Estimates from a network trained on simulations for known or invented materials:

With ML-DFT (r2SCAN), we obtain for MgCdSn2As4 (I-4) a largest harvesting figure of 0.02 GPa.
Calculations on CoVEu2Sr2O8 (Pnc2, orthorhombic) with ML-r2SCAN+U yield an interband ε2 (1.25 eV) of 1.18.
Calculations on Ag4CrF7 (P21) with ML-DFT (r2SCAN) yield a net moment of 0.209 μB/atom.
Calculations on VAl2O6 (P42/mnm, tetragonal) with ML-r2SCAN+U yield an isochoric specific heat at 298 K of 0.778 J/(g K).
Calculations on VTlOF3 (C2/m, monoclinic) with ML-r2SCAN+U yield a log moment slope with log volume of 0.11.
Calculations on Co3Mn2Nb (Cmmm, orthorhombic) with ML-DFT (r2SCAN) yield a states at the Fermi level of 0.346 per eV per atom.
With ML-DFT (r2SCAN), we obtain for K2Pb(TeO4)2 (R-3m) a formation energy with spin-orbit coupling of -1.32 eV/atom.
With ML-DFT (r2SCAN), we obtain for Hf2CrCoB2Ir2Pd4 (P-43m, cubic) an elastic constant (C11) of 334 GPa.
Calculations on Be4AsSe3 (P312, trigonal) with ML-DFT (r2SCAN) yield a minimum lattice thermal conductivity of 0.98 W/(m K).
Calculations on magnesium zirconate (MgZrO3) (Pnma, orthorhombic) with ML-DFT (r2SCAN) yield a vibrational free energy (50 K) of 67.0 meV/atom.
Calculations on Li2MgCo5Ag6 (P4/mmm) with ML-DFT (r2SCAN) yield an interband ε2 (2 eV) of 13.0.
Calculations on a (001)-oriented surface of Ta3Ca (Cmcm, orthorhombic) with ML-DFT (r2SCAN) yield a tensile surface stress averaged over directions of 0.82 N/m.